Formula & Symmetry & Theory & Fractional change in magnetic moment per fractional change in volume \\
\hline
Nb12Co6Si & Im-3 & ML-DFT (r2SCAN) & 4.29 \\
ZrMnTe2S2 & P-6m2 & ML-r2SCAN+rVV10 & 0.33 \\
Al16H20MnN6O8 & P-1 & ML-r2SCAN+rVV10 & 0.04 \\
ZnTiCr(PO4)3 & Cc & ML-r2SCAN+U & 0.07 \\
CuZn2MnS4 & I-42m & ML-DFT (r2SCAN) & 0.42 \\
CrW3Si2 & P4/mmm & ML-DFT (r2SCAN) & 7.51 \\
Ba4NiRe2O12 & R-3m & ML-r2SCAN+U & 0.04 \\
Y3CoZn & Cmcm & ML-DFT (r2SCAN) & 1.10 \\
Ti2Nb3Mn2 & C2/m & ML-DFT (r2SCAN) & 4.86 \\
Sr5FeTl3 & Pm & ML-DFT (r2SCAN) & 0.33 \\
Ba6Gd2TiRh3O18 & P-4m2 & ML-DFT (r2SCAN) & 0.12 \\
Hf3Co5Ni3 & Cmcm & ML-DFT (r2SCAN) & 1.59 \\
CaEu2Cu2O6 & C2/c & ML-DFT (r2SCAN) & 0.11 \\
YbMg2Mn2V4C4 & P4mm & ML-DFT (r2SCAN) & 1.71 \\
Ti5Cu25Ni12Rh8 & Cc & ML-DFT (r2SCAN) & 4.34 \\
Fe4PdZn4 & I4/mmm & ML-DFT (r2SCAN) & 0.57 \\